Values estimated by a neural network for real and hypothetical materials (not simulated directly)

With ML-r2SCAN meta-GGA, we obtain for Ti4CoC2 (Cmcm) an energy of formation of -0.67 eV per atom.